Machine-learning estimates (not first-principles results)

[ML-hybrid DFT (HSE06)] Sc2O3 in Ia-3, Zr on Sc's site (remark: further charges may be stable): donor ionization energy (+/0) = 0.67 eV
[ML-hybrid DFT (HSE06)] BaPdS in P213, interstitial Ba (remark: further charges may be stable): donor ionization energy (+/0) = 0.06 eV
[ML-hybrid DFT (HSE06)] BaCa5Te6 in C2/m, La on Ba's site (remark: further charges may be stable): donor ionization energy (+/0) = 0.04 eV
[ML-hybrid DFT (HSE06)] CaF2 in Fm-3m, promethium dopant on a calcium site (remark: further charges may be stable; 4f levels left out): donor ionization energy (+/0) = 0.98 eV